Estimated by a model fitted to DFT

monoclinic hafnium(IV) oxide in P2<sub>1</sub>/c, pair made of a Sn atom occupying a Hf lattice site and vanadium in an interstitial position; ML-estimated HSE06 (remark: shallow levels aren't counted); (+2/+1) double donor level above the valence band 3.14 eV
Y2O3, Cu interstitial carrying total charge -1, bixbyite; ML-predicted r2SCAN; long-range migration barrier 1.16 eV
4H-SiC, first-neighbour pair formed by Al on the Si sublattice and the Bi_Si substitutional defect; estimated HSE06; pair binding energy at total charge -2 -0.29 eV
bixbyite In2O3, one S atom in place of a host O atom with the S-on-O substitution as its nearest neighbour; ML-predicted HSE06; binding energy associated with S_O(0) + S_O(0) → S_O–S_O(0) 0.21 eV
ZrO2 in P21/c, interstitial Co atoms, q = +2, monoclinic; surrogate r2SCAN; hopping barrier for long-range diffusion 3.2 eV
hexagonal La2O3, first-neighbour pair formed by C occupying one O site and the C_La substitutional defect; ML-estimated HSE06; binding energy (positive if they attract) (C_La(-3) + C_O(-2) → C_La–C_O(-5)) 1.45 eV
InGaZnO4 in P2/m, Al in place of one Ga atom next to a Si atom occupying an O site, an ordered alloy; surrogate HSE06; association energy for Al_Ga(0) + Si_O(+6) → Al_Ga–Si_O(+6) 0.46 eV
corundum (Al2O3), Al monovacancy adjacent to a single Li interstitial; ML-HSE06 (remark: shallow levels aren't counted); 0/-1 level relative to the VBM 1.29 eV
beta-Si3N4 in P63/m, Si on N's site next to interstitial K; estimated HSE06 (remark: shallow levels aren't counted); (0/-2) level measured from the valence band maximum 5.13 eV
Hf0.5Zr0.5O2 in hafnia's polar orthorhombic form, with Hf and Zr in alternate (001) planes, Sr_Zr-Zn_Zr complex; estimated HSE06; energy released by the reaction Sr_Zr(-2) + Zn_Zr(-2) → Sr_Zr–Zn_Zr(-4) -0.34 eV